| Formula | Space group | Functional | Result |
|---|---|---|---|
| B10 Cs1 Hf2 In2 O2 Sc2 | P-6m2 | ML-r²SCAN | formation energy -1.16 eV per atom |
| I4 Na1 Ti1 | P2/m | ML-r2SCAN+U+rVV10 | electron effective mass 6.1 electron masses |